Surrogate-model predictions

zinc-blende boron nitride in F-43m, Pd_{i} diffusion, neutral charge state / ML-predicted r²SCAN / migration barrier 1.07 eV
Al2O3 in C2/m, Au migration by the interstitial mechanism, θ-phase, charge +3 / ML-HSE / migration barrier 1.19 eV
rutile germanium dioxide in P4_2/mnm, Co_{i} diffusion, neutral charge state / ML-estimated r²SCAN / migration barrier 0.34 eV
zinc-blende gallium phosphide in F-43m, Bi_{i} diffusion, 3+ charge state / ML-estimated r²SCAN / migration barrier 1.55 eV
fcc silver in Fm-3m, diffusion of the Lu_{Ag}-V_{Ag} complex / ML-r²SCAN / migration barrier 0.81 eV
β-gallium oxide in C2/m, diffusion of the Li_{Ga}-V_{Ga} complex, 5- charge state / estimated HSE / migration barrier 1.68 eV
zinc-blende cadmium telluride in F-43m, Si_{i} diffusion, neutral charge state / ML-predicted HSE / migration barrier 0.57 eV
fluorite-type nickel disilicide in Fm-3m, diffusion of the Y_{Si}-V_{Si} complex / ML-estimated r²SCAN / migration barrier 2.09 eV
hexagonal lanthanum oxide in P-3m1, C_{i} diffusion, neutral charge state / surrogate r²SCAN / migration barrier 1.69 eV
wurtzite aluminum nitride in P6_3mc, Y_{i} diffusion, 1+ charge state / surrogate HSE / migration barrier 1.54 eV
rutile titanium dioxide in P4_2/mnm, F_{i} diffusion, 1- charge state / ML-predicted r²SCAN / migration barrier 0.6 eV
tetragonal zirconia in P4_2/nmc, diffusion of the Ba_{Zr}-V_{Zr} complex, 6- charge state / ML-estimated r²SCAN / migration barrier 3.18 eV
fluorite-type calcium fluoride in Fm-3m, diffusion of the As_{Ca}-V_{Ca} complex, 1+ charge state / ML-estimated HSE / migration barrier 2.27 eV
zircon-type hafnium silicate in I4_1/amd, diffusion of the As_{O}-V_{O} complex, 3+ charge state / ML-estimated HSE / migration barrier 2.91 eV
cuprite cuprous oxide in Pn-3m, Si_{i} diffusion, 4+ charge state / ML-predicted r²SCAN / migration barrier 1.12 eV
zinc-blende indium phosphide in F-43m, diffusion of the Al_{In}-V_{In} complex, 3- charge state / ML-estimated r²SCAN / migration barrier 2.28 eV
rhombohedral yttrium oxyfluoride in R-3m, Se_{i} diffusion, 2+ charge state / surrogate r²SCAN / migration barrier 1.66 eV
4H-silicon carbide in P6_3mc, diffusion of the S_{C}-V_{C} complex, neutral charge state / ML-r²SCAN / migration barrier 4.21 eV
TaN in P-6m2, Mn migration by the vacancy mechanism, WC-type, on N's site, paired with a vacancy of N / ML-estimated r²SCAN / migration barrier 4.42 eV
AlAs in F-43m, Si migration by the interstitial mechanism, zinc-blende, charge 0 / ML-predicted r²SCAN / migration barrier 0.97 eV
bixbyite scandium oxide in Ia-3, Ag_{i} diffusion, 2+ charge state / ML-predicted r²SCAN / migration barrier 1.57 eV
polar orthorhombic hafnium oxide in Pca2_1, Fe_{i} diffusion, 3+ charge state / estimated r²SCAN / migration barrier 2.84 eV
MgO in Fm-3m, S migration by the interstitial mechanism, rock-salt, charge -2 / surrogate r²SCAN / migration barrier 1.6 eV
diamond-cubic silicon in Fd-3m, diffusion of the Fe_{Si}-V_{Si} complex, 2+ charge state / surrogate HSE / migration barrier 1.48 eV